Estimates, from a fitted model

Quick answer: Cs0.6ErK0.4Te3Zn has a room-temperature ML-estimated surface electron affinity of 2.00 electronvolts.
Quick answer: Na0.03Ti0.97O2 has a room-temperature ML-estimated fundamental gap of 3.20 eV.